# ML estimates for materials that may not exist (not calculations)

## P21/c MoO2(10-1) on P4/mmm Sr2Nb5O9(001)
ML-r²SCAN+rVV10 results
remark: this method failed a lab check
work of separation: 1.74 J m⁻²